formula; space group; functional; maximum longitudinal piezoelectric stress coefficient [C/m2]
monoclinic Zr2Ge2AsP3; C2; ML-r2SCAN+rVV10 and r2SCAN; 0.33
orthorhombic K5Li5Fe8Co2As10; C222_1; ML-r2SCAN+rVV10 and r2SCAN; 0.09
monoclinic CaNi2O3; Cc; ML-DFT (r2SCAN); 1.17
orthorhombic Gd3GaO6; Cmc2_1; ML-r2SCAN and HSE06; 0.25
Li2HgTiS4; Pmn21; ML-DFT (r2SCAN); 0.28
monoclinic Mg8Si7SnAs4P12; Cm; ML-r2SCAN+rVV10 and r2SCAN; 0.17
Ba2Mg4Be3N10O3; Fdd2; ML-DFT (r2SCAN); 0.46
orthorhombic ISF3; P2_12_12_1; ML-r2SCAN+rVV10 and r2SCAN; 0.12
tetragonal HgCdTe2; I-42d; ML-r2SCAN+rVV10 and r2SCAN; 0.08
Ga(HCO2)3; R3m; ML-r2SCAN+U and HSE06; 0.30
trigonal sodium hexafluoroplumbate(IV) (Na2PbF6); P321; ML-DFT (r2SCAN); 0.10
cubic Y3Mo3Sb4; I-43d; ML-DFT (r2SCAN); 0.51